Estimated by a model fitted to DFT

- tetragonal NbRu(101) with a hexagonal beryllium(10-10) overlayer: ML-estimated r2SCAN+rVV10 separation work 4.95 J/m²
- tetragonal NiSi3P4(102) with a hexagonal titanium(0001) overlayer: ML-estimated r2SCAN+rVV10 (remark: this method failed a lab check: work of separation) separation work 3.7 J/m²